KCsP2H4S2O6 [C2/m, #12] by ML-DFT (r2SCAN) → mh* 9.1 m₀
Sr in Ir at 650 K by ML-DFT (r2SCAN) → segregation free energy at grain boundaries (ΔF_seg) -2.28 eV